Machine-learning estimates for materials that may not exist (not calculations)

- HgO3Zn2 (Imm2, orthorhombic): ML-r2SCAN meta-GGA shear modulus 25 GPa
- Pr9Sb5Se8Te9Y2 (P-1, triclinic): ML-r²SCAN+rVV10 shear modulus 31 GPa
- Cs8Mo3Se12(AsSe4) (P21): ML-r²SCAN+U shear modulus 6 GPa
- La3CdAlS7 (P63): ML-r²SCAN+rVV10 shear modulus 30 GPa
- La7Pd14PtZn10Zr (Pmmm, orthorhombic): ML-r2SCAN meta-GGA shear modulus 30 GPa
- Ba3Pd7Zn2 (R-3m, rhombohedral): ML-r2SCAN meta-GGA shear modulus 30 GPa
- O3RaTa (Pm-3m, cubic): ML-DFT (PBEsol) shear modulus 105 GPa
- Cr4NbSi (C2/m, monoclinic): ML-r2SCAN meta-GGA shear modulus 121 GPa